KBr(110) with a Ni(111) overlayer by ML-r2SCAN+rVV10 with HSE06 band edges -> n-type SBH 2.10 eV
interface of β-In0.25Al0.75GaO3 with β-Al1.25In0.25Ga0.5O3 on β-Al1.25In0.25Ga0.5O3(−201) by an ML model of a dielectric-dependent hybrid with spin–orbit coupling (remark: this method failed a lab check) -> valence band offset of β-Al0.75In0.25GaO3 with respect to β-Al1.25In0.25Ga0.5O3 0.17 eV